In2KGaI4 (P2/m)
functional: ML-r2SCAN+rVV10 shifted to the HSE06 gap
birefringence at long wavelengths: 0.0066

Cs4Rb4Tl2I5Br5 (I4)
functional: ML-r2SCAN+rVV10 shifted to the HSE06 gap
birefringence at long wavelengths: 0.0116

SSr2Te (R-3m)
functional: ML-r2SCAN+rVV10 shifted to the HSE06 gap
birefringence at long wavelengths: 0.0076

Sr2TiAmO6 (C2/m)
functional: ML-r2SCAN shifted to the HSE06 gap
birefringence at long wavelengths: 0.087

CsMoNi6NpO12 (F222)
functional: ML-r2SCAN shifted to the HSE06 gap
birefringence at long wavelengths: 0.055

H10N12O2 (P-1)
functional: ML-r2SCAN+rVV10 shifted to the HSE06 gap
birefringence at long wavelengths: 0.38

La2N2Se (C2/c)
functional: ML-r2SCAN shifted to the HSE06 gap
birefringence at long wavelengths: 0.157

B9H12OP6S (P-1)
functional: ML-r2SCAN+rVV10 shifted to the HSE06 gap
birefringence at long wavelengths: 0.138

CsH4KZn (Cmcm)
functional: ML-r2SCAN shifted to the HSE06 gap
birefringence at long wavelengths: 0.0108

Bi7Er14S36SbY2 (P1)
functional: ML-r2SCAN+rVV10 shifted to the HSE06 gap
birefringence at long wavelengths: 0.064

AsBa2CaN (Imma)
functional: ML-r2SCAN+rVV10 shifted to the HSE06 gap
birefringence at long wavelengths: 0.127

H25PtC25N3O10 (P2_1/c)
functional: ML-r2SCAN+rVV10 shifted to the HSE06 gap
birefringence at long wavelengths: 0.30

CeLaO6Sr2 (P2_1/c)
functional: ML-r2SCAN+U shifted to the HSE06 gap
birefringence at long wavelengths: 0.0240

W7H9BrCuN (C2/c)
functional: ML-r2SCAN+rVV10 shifted to the HSE06 gap
birefringence at long wavelengths: 0.33

Ca3Ce2ZrP6 (C2/m)
functional: ML-r2SCAN shifted to the HSE06 gap
birefringence at long wavelengths: 0.40

Al5B3Bi2O16Rb2 (P-1)
functional: ML-r2SCAN shifted to the HSE06 gap
birefringence at long wavelengths: 0.043

Br8PtSr2 (C2/m)
functional: ML-r2SCAN+U+rVV10 shifted to the HSE06 gap
birefringence at long wavelengths: 0.162

PF3·2HF (P1)
functional: ML-r2SCAN+rVV10 shifted to the HSE06 gap
birefringence at long wavelengths: 0.064

K3Mg2H7 (I4/mmm)
functional: ML-r2SCAN shifted to the HSE06 gap
birefringence at long wavelengths: 0.0048

C10H12V2O6S2 (P2_1/c)
functional: ML-r2SCAN+rVV10 shifted to the HSE06 gap
birefringence at long wavelengths: 0.173

InLu3Nb4O16 (P4_2/m)
functional: ML-r2SCAN shifted to the HSE06 gap + spin-orbit coupling
birefringence at long wavelengths: 0.075

Lu3NbO7 (Cm)
functional: ML-r2SCAN shifted to the HSE06 gap
birefringence at long wavelengths: 0.054

AgF12SiSrTi (R-3m)
functional: ML-r2SCAN shifted to the HSE06 gap
birefringence at long wavelengths: 0.129

F6Ga2In (C2)
functional: ML-r2SCAN+U shifted to the HSE06 gap
birefringence at long wavelengths: 0.080